ML-r²SCAN with HSE06 band edges predicts that a Se_P center in ZnSnP14 in Pnma, No. 62 (in the growth limit that most favours this defect) (remark: further charges may be stable) has a formation energy at the VBM for charge state -1 of 2.74 eV.
ML-r²SCAN with HSE06 band edges predicts that a H_i center in Ba2SrO3 in Immm, No. 71 (in the growth limit that most favours this defect) (remark: further charges may be stable) has a formation energy at the VBM for charge state -1 of 4.28 eV.
ML-r²SCAN+rVV10 with HSE06 band edges gives Te vacancy in CdZn4Te4S in Imm2 (in the growth that favours it most) (remark: further charges may be stable) a formation energy at the VBM for charge state -1 of 3.51 eV.
ML-r²SCAN+rVV10 with HSE06 band edges gives Ba vacancy in Ba2Mg4Zn3P6 in Cm (in the growth that favours it most) (remark: further charges may be stable) a formation energy at the VBM for charge state -1 of 2.43 eV.
ML-r²SCAN with HSE06 band edges predicts that Si vacancy in LiAlSi2As4 in Pc (in the growth that favours it most) (remark: further charges may be stable) has a formation energy at the VBM for charge state -1 of 3.35 eV.
ML-r²SCAN with HSE06 band edges predicts that a Ti_Cu center in Cu2CdGeSe2S2 in Fmm2, No. 42 (in the growth limit that most favours this defect) (remark: further charges may be stable) has a formation energy at the VBM for charge state -1 of 4.61 eV.
ML-r²SCAN with HSE06 band edges predicts that a N_O center in ScVO4 (scandium vanadate) in I41/amd, No. 141 (in the growth limit that most favours this defect) (remark: further charges may be stable) has a formation energy at the VBM for charge state -1 of 5.62 eV.
ML-r²SCAN with HSE06 band edges gives a Cl_O center in Fe2Ge3O8 in C2/m, No. 12 (in the growth limit that most favours this defect) (remark: further charges may be stable) a formation energy at the VBM for charge state -1 of 6.44 eV.
ML-r²SCAN+rVV10 with HSE06 band edges gives a H_i center in CdSbP in C2, No. 5 (in the growth limit that most favours this defect) (remark: further charges may be stable) a formation energy at the VBM for charge state -1 of 2.51 eV.
ML-r²SCAN+rVV10 with HSE06 band edges gives an In_Ba center in Ba3In2P4 in Pnnm, No. 58 (in the growth limit that most favours this defect) (remark: further charges may be stable) a formation energy at the VBM for charge state -1 of 2.32 eV.
ML-r²SCAN+rVV10 with HSE06 band edges predicts that an O_As center in Ba2SrAs4 in Fdd2, No. 43 (in the growth limit that most favours this defect) (remark: further charges may be stable) has a formation energy at the VBM for charge state -1 of 2.51 eV.
ML-r²SCAN+rVV10 with HSE06 band edges predicts that a S_i center in SnGeS3 in Pn-3, No. 201 (in the growth limit that most favours this defect) (remark: further charges may be stable) has a formation energy at the VBM for charge state -1 of 2.74 eV.
ML-r²SCAN+rVV10 with HSE06 band edges predicts that a Mg_S center in MgInTiS4 in Imma, No. 74 (in the growth limit that most favours this defect) (remark: further charges may be stable) has a formation energy at the VBM for charge state -1 of 4.69 eV.
ML-r²SCAN+rVV10 with HSE06 band edges gives a H_i center in GaAlP2 in P-4m2, No. 115 (in the growth limit that most favours this defect) (remark: further charges may be stable) a formation energy at the VBM for charge state -1 of 3.43 eV.
ML-r²SCAN with HSE06 band edges predicts that a Sn_Bi center in alpha-bismuth tetratitanate (in the growth limit that most favours this defect) (remark: further charges may be stable) has a formation energy at the VBM for charge state -1 of 3.70 eV.
ML-r²SCAN+rVV10 with HSE06 band edges predicts that a Pb_Tl center in Ga7TlSb8 in F-43m, No. 216 (in the growth limit that most favours this defect) (remark: further charges may be stable) has a formation energy at the VBM for charge state -1 of 1.19 eV.
ML-r²SCAN+rVV10 with HSE06 band edges gives Ga on As's site in Ba2InAsTe5 in P21 (in the growth that favours it most) (remark: further charges may be stable) a formation energy at the VBM for charge state -1 of 1.78 eV.
ML-r²SCAN with HSE06 band edges predicts that an O_N center in L-Mg2NF (in the growth limit that most favours this defect) (remark: further charges may be stable) has a formation energy at the VBM for charge state -1 of 5.91 eV.
ML-r²SCAN with HSE06 band edges predicts that an In_Si center in Os2Si3 (osmium sesquisilicide) in Pbcn, No. 60 (in the growth limit that most favours this defect) (remark: further charges may be stable) has a formation energy at the VBM for charge state -1 of 1.95 eV.
ML-r²SCAN with HSE06 band edges predicts that an Al_Ca center in CaAl2O4 (monocalcium aluminate) in P21/c, No. 14 (in the growth limit that most favours this defect) (remark: further charges may be stable) has a formation energy at the VBM for charge state -1 of 8.91 eV.
ML-r²SCAN with HSE06 band edges gives a H_i center in VO(AsO4) (vanadyl arsenate) in P4/n, No. 85 (in the growth limit that most favours this defect) (remark: further charges may be stable) a formation energy at the VBM for charge state -1 of 4.85 eV.
ML-r²SCAN with HSE06 band edges predicts that a Te_Sb center in La3SbO3 in C2/m, No. 12 (in the growth limit that most favours this defect) (remark: further charges may be stable) has a formation energy at the VBM for charge state -1 of 1.34 eV.
ML-r²SCAN+rVV10 with HSE06 band edges predicts that a Li_Zn center in Zn2SeS in P3m1, No. 156 (in the growth limit that most favours this defect) (remark: further charges may be stable) has a formation energy at the VBM for charge state -1 of 1.05 eV.
ML-r²SCAN+rVV10 with HSE06 band edges gives N on Se's site in GeSe2 in P21/c (in the growth that favours it most) (remark: further charges may be stable) a formation energy at the VBM for charge state -1 of 3.73 eV.
ML-r²SCAN with HSE06 band edges predicts that a C_P center in ScP4 in P-1, No. 2 (in the growth limit that most favours this defect) (remark: further charges may be stable) has a formation energy at the VBM for charge state -1 of 2.54 eV.
ML-r²SCAN with HSE06 band edges predicts that a Cl_O center in K3VO3S in P21/m, No. 11 (in the growth limit that most favours this defect) (remark: further charges may be stable) has a formation energy at the VBM for charge state -1 of 5.72 eV.
ML-r²SCAN with HSE06 band edges gives a H_i center in Ti2RhIrAs2 in Pm, No. 6 (in the growth limit that most favours this defect) (remark: further charges may be stable) a formation energy at the VBM for charge state -1 of 3.33 eV.
ML-r²SCAN with HSE06 band edges gives a Li_Sr center in Sr2CuO2Br in R-3m, No. 166 (in the growth limit that most favours this defect) (remark: further charges may be stable) a formation energy at the VBM for charge state -1 of 2.92 eV.
ML-r²SCAN with HSE06 band edges predicts that a Cl_O center in YTaO4 (yttrium tantalate) in C2/c, No. 15 (in the growth limit that most favours this defect) (remark: further charges may be stable) has a formation energy at the VBM for charge state -1 of 7.66 eV.
ML-r²SCAN with HSE06 band edges gives an O_i center in DyVO4 (dysprosium vanadate) in Cmcm, No. 63 (in the growth limit that most favours this defect) (remark: further charges may be stable) a formation energy at the VBM for charge state -1 of 5.49 eV.
ML-r²SCAN with HSE06 band edges gives a S_i center in Zn8O7S in F-43m, No. 216 (in the growth limit that most favours this defect) (remark: further charges may be stable) a formation energy at the VBM for charge state -1 of 6.19 eV.
ML-r²SCAN with HSE06 band edges predicts that a H_O center in InSiO3 in P-31m, No. 162 (in the growth limit that most favours this defect) (remark: further charges may be stable) has a formation energy at the VBM for charge state -1 of 5.76 eV.